Predictions of a model fitted to DFT for real and hypothetical materials:

C1 Hf2 Ni2 (R-3m, rhombohedral), (01-15)-oriented surface by ML-r²SCAN => WF 3.9 eV
Cu2 La2 Ru1 (Immm, orthorhombic), (112)-oriented surface by ML-r²SCAN+rVV10 => WF 3.1 eV
Rh1 Sn1 Ti1 (Pnma, orthorhombic), (210)-oriented surface by ML-r²SCAN => WF 4.4 eV
CePdIn4 (Cmcm), (001) surface by ML-r²SCAN => WF 3.9 eV
Fe1 N1 Ti2 (Cmcm, orthorhombic), (001)-oriented surface by ML-r²SCAN => WF 3.8 eV
Sb3 Sn5 Zn1 (P63/mcm, hexagonal), (11-22)-oriented surface by ML-r²SCAN => WF 4.3 eV
B3 Ga1 (R-3m, rhombohedral), (10-14)-oriented surface by ML-r²SCAN+rVV10 => WF 4.7 eV
S1 Si1 Y2 (Cmcm, orthorhombic), (010)-oriented surface by ML-r²SCAN => WF 2.7 eV